Calculated results with some random noise added

approximate HSE06 predicts that the nearest-neighbour configuration of one Si atom in place of a host Hf atom and W occupying one Hf site in monoclinic HfO2 (P21/c) (remark: some electrons of Si_Hf–W_Hf(-3) may be the host's own) has a E(-3/-4) − E_VBM of 4.93 eV.